Estimates, from a fitted model

Table. ML-estimated band gap energy [eV].
FeI3: 2.65
Al1.38Sb0.62Se0.3: 1.36
Cs3AsP3S9 (P21/c): 2.55
Nd2CClO3 (Cmmm): 3.82
ZnSrSe2: 2.63
HfFe2O5: 1.96
In2Li2SiO6: 4.64
NiC2(ON)2: 3.43
LiMgAs0.1P0.9: 2.04
CsMnBi3C3: 0.90
RuAs0.96In0.04S: 1.07
K2HfI6: 2.59
Y0.3Gd1.7O3: 5.57
Ti0.01Tb0.99N: 1.44
GaRbI3: 2.49
Zn3CeAs3: 0.33